NiCrTeSe6 (space group P-31c) was studied in ML-HSE06 hybrid DFT, where its estimated electronic band gap equals 0.0 eV. Within ML-DFT (PBEsol), C5 Cr1 Ta5 W1 (space group Cmmm, no. 65) is found to have a bulk elastic modulus of 314 GPa. As3 Mg3 Y1 (space group R$\bar{3}$, no. 148) was studied in ML-r2SCAN meta-GGA, where its clamped-ion permittivity ε$_∞$ computed with the r2SCAN functional equals 9. amorphous Ga52Zn20In15Si13 oxide was studied in ML-r2SCAN meta-GGA (remark: a learned potential made the glass), where its static dielectric constant ε$_0$ equals 11. Within ML-r2SCAN+rVV10, Ge1 In1 Sb1 Si1 (space group Cc, no. 9) (remark: without LO-TO splitting) is found to have a highest Γ-point phonon frequency of 388 cm-1. Sr2Ca4Ag6Sb3P3 (space group P-4m2) was studied in ML-r2SCAN meta-GGA, where its estimated electronic band gap equals 0.0 eV. Within ML-r2SCAN+rVV10 with HSE06 band edges, P2$_1$/m MoTe$_2$(001)/Pnma GeSe(100) (remark: this method failed a lab check) is found to have an n-SBH of 1.1 eV. The (010) surface of C7H3NO4Pb (space group P21/c) (from the bulk band edges) was studied in ML-r2SCAN meta-GGA, where its ionization potential equals 6.1 eV.